Formula & Space group & Functional & Interband ε2 (3 eV) \\
\hline
CaNdP$_{24}$Os$_8$ & P3m1, #156 & ML-r²SCAN & 15.5 \\